Crystal & Space group & Case & Theory & Remark & Result \\
\hline
amorphous Zr66Sn27Ni7 oxide & - & - & ML-r2SCAN+rVV10 & a learned potential made the glass & density 5.80 g/cm³ \\
(111) Yb4Ce5Zr6Al2Sb3 surface & P23 & - & ML-DFT (r2SCAN) & - & surface energy 1.20 J/m² \\
amorphous Si18.2Ti12.8La2.7O66.2 & - & - & ML-r2SCAN+rVV10 & a learned potential made the glass & density 3.12 g/cm³ \\
Ca2Sc3V5Te10O40 & Pm & - & ML-DFT (r2SCAN) & without LO-TO splitting & top optical phonon 951 cm⁻¹ \\
cubic LiBr(100) covered by fluorite CaF2(110) & - & - & ML-r2SCAN+rVV10 with HSE06 band edges & - & valence offset (film less substrate) -3.49 eV \\
Ge2MnPdO6 & C2/c & - & ML-r2SCAN+U & - & bulk modulus 114 GPa \\
YRh3Cr4O12 & Im-3 & - & ML-r2SCAN+U & - & shear modulus 110 GPa \\
amorphous germanium-arsenic-sulfur (14 at.% Ge, 13 at.% As and 73 at.% S) & - & - & ML-r2SCAN+D3 & a learned potential made the glass & formation energy -0.12 eV/atom \\
amorphous antimony-tellurium-selenium (41 at.% Sb, 51 at.% Te and 8 at.% Se) & - & - & ML-r2SCAN+D3 & a learned potential made the glass & formation energy -0.02 eV/atom \\
Sc4ZnNi3N4 & Im-3 & vacancy-mediated nitrogen self-diffusion, path: the easiest & ML-r2SCAN on a learned potential's paths & - & migration barrier 2.76 eV \\
(0001) Mg32TeSe25O6 surface & P3m1 & - & ML-DFT (r2SCAN) & - & surface energy 0.58 J/m² \\
(102) LiFe4 surface & Fmmm & - & ML-DFT (r2SCAN) & - & surface energy 1.68 J/m² \\